Formula  Method  Remark  Electron barrier [eV]
TiN (100)/t-HfO2 (100) stack, fit 3  ML-r2SCAN+rVV10 with HSE06 band edges  this method failed a lab check  1.9
YGe (010)/rhombohedral InSe (0001) stack  ML-r2SCAN+rVV10 with HSE06 band edges  this method failed a lab check  0.2
SrRuO3 (100)/CdTe (110) stack  ML-r2SCAN+rVV10 with HSE06 band edges  this method failed a lab check  0.4
Ti2AlC (0001)/AlN (0001)A stack, fit 3  ML-r2SCAN+rVV10 with HSE06 band edges  this method failed a lab check  2.9
P63/mmc Ta2GaC(0001) on I-42d CuAlTe2(001)  ML-r2SCAN+rVV10 with HSE06 band edges  this method failed a lab check  1.8
NbAs2 (20-1)/CuInTe2 (001) stack  ML-r2SCAN+rVV10 with HSE06 band edges  this method failed a lab check  0.5
P63/mmc Re(0001) on Pm-3m SrTiO3(110)  ML-r2SCAN+rVV10 with HSE06 band edges  this method failed a lab check  0.1
Ni3Sn4 (001)/TiS2 (0001) stack  ML-r2SCAN+rVV10 with HSE06 band edges  this method failed a lab check  0.2